Estimated by a model fitted to DFT

3C-SiC, nearest-neighbor pair of C in place of one Si atom and Ag in place of one Si atom by estimated HSE06 => energy lowering upon pairing, Ag_Si(-1) + C_Si(0) → Ag_Si–C_Si(-1) 0.61 eV
polar orthorhombic HfO2, W-on-Hf substitution in the first coordination shell of an extra Cu atom between lattice sites by surrogate HSE06 => energy gain upon W_Hf(-6) + Cu_i(-1) → W_Hf–Cu_i(-7) 0.33 eV
hexagonal GaN, interstitial Ga next to interstitial Li by surrogate HSE06 => binding energy (positive if they attract) (between neutral defects) 0.39 eV
α-quartz SiO2 (space group P3221), interstitial Li atom and the H interstitial side by side by ML-estimated HSE06 => binding energy (positive if they attract) (H_i(-1) + Li_i(+1) → H_i–Li_i(0)) 1.91 eV